Compound	Symmetry	Functional	Onset of direct absorption at 10 per μm [eV]
Ca3Na9RaP5	R32, no. 155	ML-r²SCAN shifted to the HSE06 gap	2.09